Machine-learning estimates, not calculations

Task: estimate the ML-HSE06 result for the complex formed by iron in an interstitial position and boron incorporated on the silicon sublattice in 3C-silicon carbide (F$\bar{4}$3m, #216).
Answer: pair binding energy ($\mathrm{B_{Si}}^{-}$ + $\mathrm{Fe_{i}}^{+}$ -> ($\mathrm{B_{Si}}$–$\mathrm{Fe_{i}}$)$^{0}$, energy cost of separating the pair) 1.57 eV